ML-DFT-r2SCAN gives amorphous Al53Ge34Ca13 oxide (remark: a learned potential made the glass) a static dielectric constant of 9.